Output of a DFT surrogate for known or invented materials (not first-principles results).

[ML-r²SCAN+rVV10] K₇GdMnAs₂Se₉ [P3₁]: phonon free energy at 50 K = 21.2 meV atom⁻¹
[ML-r²SCAN+U] Ba₁₀Ta₆Fe₁₂S₈O₂₉ [R3m]: phonon free energy at 600 K = -96 meV atom⁻¹
[ML-DFT-r2SCAN] Sc₃ZrIn₂ [P-4m2]: volume per atom = 23.1 Å3/atom
[ML-DFT-r2SCAN] Ti₃CuAl₂C [C222₁]: resistivity–mean free path product (ρλ) = 26.4 ×10⁻¹⁶ Ω m²
[ML-DFT-r2SCAN] LiCu3Ni4Si14 [R3]: density of states at the Fermi energy = 0.183 per eV per atom
[ML-DFT-r2SCAN] ordered ScTe₀.₅S₀.₅ [P6₃/mmc]: largest intraband plasma frequency = 2.36 eV
[ML-r²SCAN+U] VMn₂YO₈ [I-4]: estimated minimum direct energy gap = 1.64 eV
[ML-DFT-r2SCAN] NdYAlVO₇ [P2/m], absolute temperature 300 K: heat-capacity-weighted relative anharmonic linewidth (% of phonon frequency) = 2.78